Estimated by a model fitted to DFT

Task: estimate the ML-predicted r2SCAN+rVV10 result for LaFeO3(110) on a SrSb2O6(11-20) substrate.
Answer: work of interfacial separation 2.2 J/m^2

Q: What does ML-predicted r2SCAN+rVV10 give for P-3m1 Ti2O(01-11) on Fm-3m Pt(111)?
A: The work of interfacial separation is 5 J/m^2.

Q: What does ML-predicted r2SCAN+rVV10 give for polar orthorhombic ZrO2(100) on a LiZnN(110) substrate?
A: The work of interfacial separation is 1.3 J/m^2.

Q: What does ML-predicted r2SCAN+rVV10 give for Pnma Sr2Ge(010) on P-62m SrAs(10-10)?
A: The work of interfacial separation is 1.1 J/m^2.

Task: estimate the ML-predicted r2SCAN+rVV10 result for FeB(001) on a Ti8C5(0001) substrate.
Answer: work of interfacial separation 4.9 J/m^2

Q: What does ML-predicted r2SCAN+rVV10 give for GeSe(100) on a Sb2S3(100) substrate?
A: The work of interfacial separation is 0.3 J/m^2.

Q: What does ML-predicted r2SCAN+rVV10 give for I4/mmm NbGa3(112) on P4/mmm TaRu(110)?
A: The work of interfacial separation is 4.2 J/m^2.

Task: estimate the ML-predicted r2SCAN+rVV10 result for P6/mmm NbB2(10-11) on P63/mmc Tl(0001).
Answer: work of interfacial separation 1.3 J/m^2

Task: estimate the ML-predicted r2SCAN+rVV10 result for Pt3Ge(101) on a BiNbO4(010) substrate (remark: this method failed a lab check: work of separation).
Answer: work of interfacial separation 0.8 J/m^2

Task: estimate the ML-predicted r2SCAN+rVV10 result for LaMg3(100) on a CaSe(100) substrate (remark: this method failed a lab check: work of separation).
Answer: work of interfacial separation 0.6 J/m^2

Q: What does ML-predicted r2SCAN+rVV10 give for RhF3(01-12) on a cubic HfO2(110) substrate?
A: The work of interfacial separation is 1.2 J/m^2.

Task: estimate the ML-predicted r2SCAN+rVV10 result for K(111) on a Hf(0001) substrate.
Answer: work of interfacial separation 1 J/m^2